Surrogate-model predictions

Within ML-estimated r²SCAN+rVV10, Fddd InOF(101) on C2/m BaBiO3(010) is found to have a work of separation of 1.5 J/m^2.
Within ML-estimated r²SCAN+rVV10, P6_3/mmc PtSn(10-10)/P6/mmm YGa2(0001) is found to have a work of separation of 2.5 J/m^2.
Fdd2 Sr3As4(010)/P4_2/mmc PtS(110) was studied in ML-estimated r²SCAN+rVV10, where its work of separation equals 1.6 J/m^2.
P2_1/c Ba2Bi2O5(100)/P6/mmm Li3N(11-20) was studied in ML-estimated r²SCAN+rVV10, where its work of separation equals 1.1 J/m^2.
Within ML-estimated r²SCAN+rVV10, Cmcm ScGe2(021) on P6/mmm LaGa2(0001) is found to have a work of separation of 2.5 J/m^2.
Within ML-estimated r²SCAN+rVV10, R-3c AlF3(10-11)/R-3c NaNO3(0001) is found to have a work of separation of 0.8 J/m^2.
Within ML-estimated r²SCAN+rVV10, Fm-3m CoSi2(110)/Fd-3m LaRh2(111) is found to have a work of separation of 3.1 J/m^2.
Within ML-estimated r²SCAN+rVV10, P-31m Ta2N(10-10)/P-3m1 SrMg2N2(0001) (remark: this method failed a lab check: work of separation) is found to have a work of separation of 2.3 J/m^2.
Within ML-estimated r²SCAN+rVV10, Pnma Nb2C(100) on P63/mmc WB2(10-12) is found to have a work of separation of 4.4 J/m^2.
Within ML-estimated r²SCAN+rVV10, Pm-3m ThTe(110)/Fm-3m NaI(100) (remark: this method failed a lab check: work of separation) is found to have a work of separation of 0.4 J/m^2.
Within ML-estimated r²SCAN+rVV10, P2_1/m NbSe3(001)/Pm-3m FeNi3(110) is found to have a work of separation of 2.5 J/m^2.
P6_3/mmc Cd(10-10)/Fm-3m ZrC(100) was studied in ML-estimated r²SCAN+rVV10, where its work of separation equals 1.6 J/m^2.